BiSb3O9 in No. 11, selenium incorporated on the antimony sublattice / ML-r2SCAN with HSE06 band edges (remark: further charges may be stable) / (1+/0) level's depth below the conduction band minimum 1.17 eV
PdF4 in No. 43, hydrogen at an interstitial site / ML-r2SCAN with HSE06 band edges (remark: further charges may be stable) / (1+/0) level's depth below the conduction band minimum 1.72 eV
La10Se19 in P42/n, F on Se's site / ML-HSE (remark: further charges may be stable) / (1+/0) level's depth below the conduction band minimum 0.07 eV
DyKS2 in No. 166, nitrogen incorporated on the sulfur sublattice / ML-HSE (remark: further charges may be stable; 4f levels left out) / (1+/0) level's depth below the conduction band minimum 2.57 eV